ML-r²SCAN with HSE06's shift gives amorphous Hf46Cu44Ta10 oxide (remark: a learned potential made the glass; this method failed a lab check) a predicted optical band gap (Tauc) of 4.14 eV.